Values estimated by a neural network for possibly hypothetical materials:

ML-r²SCAN with hybrid band edges gives amorphous Zr0.6Ta0.4O2.2 on InP (remark: a learned potential made the glass; this method failed a lab check) an electron barrier of 2.01 eV.
ML-r²SCAN with hybrid band edges predicts that a Nb0.7Sc0.3O1.5/4H-SiC stack (remark: a learned potential made the glass; this method failed a lab check) has an electron barrier of -0.43 eV.
ML-r²SCAN with hybrid band edges predicts that an Al0.9Lu0.1O1.5/4H-SiC stack (remark: a learned potential made the glass; this method failed a lab check) has an electron barrier of 0.91 eV.
ML-r²SCAN with hybrid band edges predicts that a Zr0.8Dy0.2O1.9/Ge stack (remark: a learned potential made the glass; this method failed a lab check; 4f levels left out) has an electron barrier of 2.27 eV.
ML-r²SCAN with hybrid band edges gives amorphous B0.6Si0.4O1.7 on monolayer MoTe2 (remark: a learned potential made the glass; this method failed a lab check) an electron barrier of 2.91 eV.
ML-r²SCAN with hybrid band edges gives amorphous Pr2Zr2O7 on GaP (remark: a learned potential made the glass; this method failed a lab check; 4f levels left out) an electron barrier of 1.23 eV.
ML-r²SCAN with hybrid band edges gives a Ta0.8Hf0.2O2.06N0.23/Si3Ge stack (remark: a learned potential made the glass; this method failed a lab check) an electron barrier of 0.78 eV.
ML-r²SCAN with hybrid band edges predicts that a Zr0.2Sn0.8Se2/GaN stack (remark: a learned potential made the glass; this method failed a lab check) has an electron barrier of 0.20 eV.
ML-r²SCAN with hybrid band edges gives amorphous Nb0.7Ga0.3O2.2 on InGaAs2 (remark: a learned potential made the glass; this method failed a lab check) an electron barrier of 1.68 eV.
ML-r²SCAN with hybrid band edges predicts that a Zr2Nd2O7/ML WS2 stack (remark: a learned potential made the glass; this method failed a lab check; 4f levels left out) has an electron barrier of 2.79 eV.
ML-r²SCAN with hybrid band edges gives amorphous Sc0.6Si0.4O1.7 on InGaAs2 (remark: a learned potential made the glass; this method failed a lab check) an electron barrier of 3.51 eV.
ML-r²SCAN with hybrid band edges gives a Zr0.8Er0.2O1.63N0.18/ML MoS2 stack (remark: a learned potential made the glass; this method failed a lab check; 4f levels left out) an electron barrier of 2.14 eV.
ML-r²SCAN with hybrid band edges predicts that a Si0.8Sc0.2O1.16N0.5/ML WSe2 stack (remark: a learned potential made the glass; this method failed a lab check) has an electron barrier of 1.73 eV.
ML-r²SCAN with hybrid band edges predicts that amorphous Ga0.8Zn0.2O1.4 on InAs (remark: a learned potential made the glass; this method failed a lab check) has an electron barrier of 1.23 eV.
ML-r²SCAN with hybrid band edges gives amorphous B2Si2O7 on monolayer WSe2 (remark: a learned potential made the glass; this method failed a lab check) an electron barrier of 2.74 eV.
ML-r²SCAN with hybrid band edges predicts that a Mg0.8Al0.2O1.1/GaN stack (remark: a learned potential made the glass; this method failed a lab check) has an electron barrier of 1.25 eV.
ML-r²SCAN with hybrid band edges predicts that a Mg0.7P0.3O1.45/4H-SiC stack (remark: a learned potential made the glass; this method failed a lab check) has an electron barrier of 1.80 eV.
ML-r²SCAN with hybrid band edges gives amorphous In0.7Ga0.3O1.09N0.27 on monolayer MoSe2 (remark: a learned potential made the glass; this method failed a lab check) an electron barrier of -0.96 eV.
ML-r²SCAN with hybrid band edges predicts that a Sc0.8Ta0.2O1.7/InGaAs2 stack (remark: a learned potential made the glass; this method failed a lab check) has an electron barrier of 2.68 eV.
ML-r²SCAN with hybrid band edges gives a Be0.7Ta0.3O1.45/InSb stack (remark: a learned potential made the glass; this method failed a lab check) an electron barrier of 3.13 eV.
ML-r²SCAN with hybrid band edges gives a Si0.9Al0.1O1.67N0.19/4H-SiC stack (remark: a learned potential made the glass; this method failed a lab check) an electron barrier of 2.67 eV.
ML-r²SCAN with hybrid band edges gives a Pr0.6Zr0.4O1.7/4H-SiC stack (remark: a learned potential made the glass; this method failed a lab check; 4f levels left out) an electron barrier of 0.20 eV.
ML-r²SCAN with hybrid band edges predicts that amorphous Dy0.9Mg0.1O1.45 on GaN (remark: a learned potential made the glass; this method failed a lab check; 4f levels left out) has an electron barrier of 1.25 eV.
ML-r²SCAN with hybrid band edges gives a Hf0.9Sr0.1S1.16N0.5/GaN stack (remark: a learned potential made the glass; this method failed a lab check) an electron barrier of 0.88 eV.
ML-r²SCAN with hybrid band edges gives amorphous La0.7Ba0.3O1.35 on GaSb (remark: a learned potential made the glass; this method failed a lab check) an electron barrier of 1.93 eV.
ML-r²SCAN with hybrid band edges predicts that a Si0.6Nb0.4O2.2/3C-SiC stack (remark: a learned potential made the glass; this method failed a lab check) has an electron barrier of 1.52 eV.
ML-r²SCAN with hybrid band edges predicts that a CaO/GaN stack (remark: a learned potential made the glass; this method failed a lab check) has an electron barrier of 1.04 eV.
ML-r²SCAN with hybrid band edges gives a SmScO3/ML WSe2 stack (remark: a learned potential made the glass; this method failed a lab check; 4f levels left out) an electron barrier of 2.56 eV.
ML-r²SCAN with hybrid band edges gives a Si0.9Y0.1O1.95/Si3Ge stack (remark: a learned potential made the glass; this method failed a lab check) an electron barrier of 3.19 eV.
ML-r²SCAN with hybrid band edges gives a Ge0.8Tm0.2S1.16N0.5/GaN stack (remark: a learned potential made the glass; this method failed a lab check; 4f levels left out) an electron barrier of 1.00 eV.
ML-r²SCAN with hybrid band edges gives a Ge0.5Nb0.5O1.93N0.21/SiGe3 stack (remark: a learned potential made the glass; this method failed a lab check) an electron barrier of 0.96 eV.
ML-r²SCAN with hybrid band edges gives an Y0.6La0.4O1.5/GaAs stack (remark: a learned potential made the glass; this method failed a lab check) an electron barrier of 1.84 eV.